Learned estimates of DFT results (not calculations):

| Compound | Symmetry | Method | Remark | Result |
|---|---|---|---|---|
| SmPtGeF7 | P1, no. 1 | ML-r2SCAN+rVV10 | 4f levels left out | estimated bandgap energy 1.60 eV |
| UO3 | Cmcm, no. 63 | ML-GW (G0W0@r2SCAN) | - | estimated bandgap energy 3.46 eV |
| C15H9Cl2NO3 | P-1, no. 2 | ML-DFT-HSE06 | - | estimated bandgap energy 3.16 eV |
| Li2Zn3Ga | C2/m, no. 12 | ML-DFT-r2SCAN | - | shear modulus G 36.7 GPa |